ML-r2SCAN gives Ta2RhAu [P4mm, No. 99] a heat of formation of -0.30 eV/atom.
ML-r2SCAN predicts that Rh7Te8 [R3m, No. 160] has a heat of formation of -0.37 eV/atom.